Read every value below as a machine-learned estimate of what the stated method would give, not as a calculation or measurement. Some random noise has been added.

For the La(Si)-Ta(i) associate in beta-trisilicon tetranitride, the ML-estimated HSE06 binding energy of the complex (positive = bound) for neutral defects is 7.2 eV.
For the binding energy (positive if they attract) (between neutral defects) of Cu at an interstitial site complexed with a Be-on-Zr substitution (Cu_i–Be_Zr) in ZrSiO4 (I41/amd, #141), ML-estimated HSE06 yields 7.0 eV.
For substitutional antimony on the Se site and the sulfur adatom side by side in 1L-WSe₂ (remark: all defects neutral), the ML-estimated HSE06 defect-pair binding energy is 1.0 eV.
Within ML-estimated HSE06, the binding energy (positive if they attract) (between neutral defects) for a nearest-neighbor $\mathrm{Fe_{i}}$–$\mathrm{Cl_{As}}$ pair in zinc-blende AlAs comes to about 0.79 eV.
Going by ML-estimated HSE06, the complex binding energy for neutral defects (positive if bound) for a defect pair of nitrogen in an interstitial position and substitutional strontium on the zinc site (N_i–Sr_Zn) in IGZO (P2/m, ordered arrangement of the alloy atoms) should be about 0.6 eV.
Evaluating the association energy for neutral pair from neutral constituents (> 0 is attractive) for an arsenic–chlorine defect pair (As_O–Cl_O) in ceria (cerium dioxide) with ML-estimated HSE06 gives 1.5 eV.
What does ML-estimated HSE06 give for the binding energy (positive if they attract) (between neutral defects) of N on Se's site next to interstitial Nb in 2H-WSe2 (P63/mmc)? about 2.7 eV.
Note that the ML-estimated HSE06 complex binding energy (neutral defects, energy released on pairing) for the Mn<sub>Ti</sub>–Pd<sub>i</sub> complex in tetragonal strontium titanium oxide (No. 140) is about 3.0 eV.
ML-estimated HSE06 | a pair made of Bi incorporated on the Sn sublattice and an interstitial Mo atom (Bi_Sn–Mo_i) in rutile tin dioxide (P4_2/mnm) | binding energy E_b (positive if bound) for neutral pair from neutral constituents | 1.7 eV
Result for interstitial Pt next to interstitial Zn in monoclinic ZrO2 (P21/c), ML-estimated HSE06 level, E_bind (energy released on pairing) for neutral pair from neutral constituents: about 0.6 eV.
The ML-estimated HSE06 value of the defect-defect binding energy for a defect pair in 1L-WS₂ with a single sulfur adatom next to the cobalt adatom (remark: all defects neutral) is 2.7 eV.
The ML-estimated HSE06 prediction for the pairing energy for neutral pair from neutral constituents (isolated defects minus complex) of a Ca–Ag defect pair (Ca_Si–Ag_i) in quartz (silicon(IV) oxide) (P3221) is 7.1 eV.
For a system consisting of Mg replacing Be next to Y replacing Be in wurtzite beryllia (P63mc, No. 186), the ML-estimated HSE06 binding energy (positive if they attract) (between neutral defects) is about 0.8 eV.
For Pt on Zn's site next to interstitial Ag in zinc-blende ZnSe (F-43m), ML-estimated HSE06 gives the E_bind for neutral defects (positive if bound) as 1.46 eV.
